ML estimates for real and hypothetical materials (not calculations).

[ML-r²SCAN+rVV10] amorphous Zn75W19Sb6 oxide (remark: a learned potential made the glass): Young's modulus E = 75 GPa
[ML-r²SCAN] a-SiO2/a-HfO2 (oxide layer: 75% Pr + 25% Ra) (remark: a learned potential made the glass; this method failed a lab check; the HfO2 is largely crystalline): threshold-voltage change (ΔV_TH) = -0.792 V
[ML-r²SCAN] orthorhombic HfV2Co (0 0 1) [Pmma, no. 51]: work function φ = 3.92 eV
[ML-r²SCAN] tetragonal Y5As4Se [I4/mmm, no. 139]: bulk modulus = 83 GPa
[ML-r²SCAN+rVV10] Pt(110) (Fm-3m) on top of CrSb(10-10) (P6_3/mmc) (remark: this method failed a lab check): work of separation = 3.41 J m⁻²
[ML-r²SCAN] Ru2B3/H-terminated diamond(110) metal-semiconductor junction: energy per unit interface area = 1.43 J m⁻²
[ML-r²SCAN with hybrid band edges] a-Sr0.6Ta0.4O1.6 gate dielectric on InGaAs2 (remark: a learned potential made the glass; this method failed a lab check): conduction band offset (Sr0.6Ta0.4O1.6 relative to InGaAs2) = 2.69 eV
[ML-r²SCAN+rVV10 with HSE06 band edges] interface between Pt3Sn(111) and Sc2Si2O7(110) (thortveitite structure): φ_Bn = 2.49 eV